Machine-learning estimates for materials that may not exist (not first-principles results):

When Ru<sub>4</sub>HfSi<sub>3</sub> (P6<sub>3</sub>mc, No. 186) is calculated with ML-DFT-r2SCAN, the least unscreened plasma energy over polarisations is 1.5 eV.

When Ru4Mn2CO (P-3m1) is calculated with ML-DFT-r2SCAN, the least unscreened plasma energy over polarisations is 2.1 eV.

We ran ML-DFT-r2SCAN on ZnNiHf (Cmcm, No. 63) and found that its least unscreened plasma energy over polarisations is 3.8 eV.

We ran ML-DFT-r2SCAN on Nb<sub>6</sub>InSb<sub>3</sub>Se<sub>5</sub> (P-6, No. 174) and found that its least unscreened plasma energy over polarisations is 0.8 eV.

We ran ML-r²SCAN+rVV10 on BiSn<sub>2</sub>La (R-3m, No. 166) and found that its least unscreened plasma energy over polarisations is 4.7 eV.

We ran ML-DFT-r2SCAN on Ba<sub>2</sub>AgO<sub>3</sub>In<sub>4</sub> (P-4m2, No. 115) and found that its least unscreened plasma energy over polarisations is 1.4 eV.

When Sr2RuPd (Amm2) is calculated with ML-DFT-r2SCAN, the least unscreened plasma energy over polarisations is 1.8 eV.

When Pd<sub>8</sub>NiCu<sub>3</sub>Al<sub>24</sub> (P2/m, No. 10) is calculated with ML-DFT-r2SCAN, the least unscreened plasma energy over polarisations is 4.3 eV.

We ran ML-DFT-r2SCAN on SmMn5Co8Pd (I4/mmm) and found that its least unscreened plasma energy over polarisations is 2.6 eV.

When MoNbBeTiN<sub>5</sub> (P-1, No. 2) is calculated with ML-DFT-r2SCAN, the least unscreened plasma energy over polarisations is 1.6 eV.

We ran ML-DFT-r2SCAN on La5Ru2 (C2/c) and found that its least unscreened plasma energy over polarisations is 1.8 eV.

We ran ML-DFT-r2SCAN on Zn<sub>5</sub>Te (Cmmm, No. 65) and found that its least unscreened plasma energy over polarisations is 6.6 eV.

We ran ML-DFT-r2SCAN on Al<sub>8</sub>PtLa<sub>2</sub> (P4/mmm, No. 123) and found that its least unscreened plasma energy over polarisations is 2.7 eV.

When ZnAg<sub>2</sub>Ba<sub>6</sub> (Fmmm, No. 69) is calculated with ML-DFT-r2SCAN, the least unscreened plasma energy over polarisations is 2.9 eV.

We ran ML-DFT-r2SCAN on Mo<sub>11</sub>VZrP<sub>6</sub> (P6<sub>3</sub>/mcm, No. 193) and found that its least unscreened plasma energy over polarisations is 2.4 eV.

We ran ML-DFT-r2SCAN on Ti<sub>4</sub>GeC<sub>2</sub>Sb (P-31m, No. 162) and found that its least unscreened plasma energy over polarisations is 2.9 eV.